Estimates from a network trained on simulations for materials that may not exist (not simulated directly):

Formula & Symmetry & Functional & Permittivity at 633 nm (ε2) \\
\hline
Rh5FeV3Ta11 & P3m1 & ML-DFT (r2SCAN) & 32.1 \\
La8Ge3SeS4 & R-3m & ML-DFT (r2SCAN) & 7.1 \\
Sc2Mn2CoNi7 & F-43m & ML-DFT (r2SCAN) & 21.6 \\
Zr6PdAs2 & P-62m & ML-DFT (r2SCAN) & 24.5 \\